A fitted model's guesses for possibly hypothetical materials.

With ML-r2SCAN with HSE06 band edges, we obtain for Sm on Cu's site in CuInO2 (R-3m) (remark: further charges may be stable; 4f levels left out) a trap level E_t − E_v (+1/0) of 1.69 eV.
With ML-HSE06, we obtain for the point defect S_Zn in orthorhombic MgZn₂S₃ (Imm2, #44) (remark: further charges may be stable) a trap level E_t − E_v (+1/0) of 0.80 eV.